{"compound": "GeTmTe3", "space_group": "P-31m", "method": "ML-r2SCAN+rVV10 shifted to the HSE06 gap", "birefringence (λ = 589 nm)": 0.66}
{"compound": "Cs2Mo2O7", "space_group": "P21/c", "method": "ML-r2SCAN shifted to the HSE06 gap", "birefringence (λ = 589 nm)": 0.077}
{"compound": "tetragonal lead oxide (Pb2O3)", "space_group": "I41md", "method": "ML-r2SCAN+rVV10 shifted to the HSE06 gap", "birefringence (λ = 589 nm)": 0.116}
{"compound": "B10O9N4", "space_group": "P-62m", "method": "ML-r2SCAN shifted to the HSE06 gap", "birefringence (λ = 589 nm)": 0.227}